# A fitted model's guesses for possibly hypothetical materials

We ran ML-r2SCAN meta-GGA on ZnSn₂Bi₂Ru [R3m] and found that its lowest plasmon energy ħω_pl is 14.1 eV. When LaCu3Rh4O12 [Im-3] is calculated with ML-r2SCAN meta-GGA, the lowest plasmon energy ħω_pl is 11.1 eV. When Mn₂RuGaGe [P4/mmm] is calculated with ML-r2SCAN meta-GGA, the lowest plasmon energy ħω_pl is 18.0 eV. When Ba₄IrCu [C2/c] is calculated with ML-r2SCAN meta-GGA, the lowest plasmon energy ħω_pl is 7.2 eV.